Rough figures, taken from calculations and perturbed at random

formula	space group	system	method	remark	complex binding energy for N_{O}[3+] + S_{O}[2+] → (N_{O}-S_{O})[5+] (energy released on pairing) [eV]
monoclinic HfO2	P21/c	N on O's site next to S on O's site	approximate HSE06	N_O–S_O(+5) may not be converged; the host may rearrange around N_O(+3); a level of N_O–S_O may be missing	2.07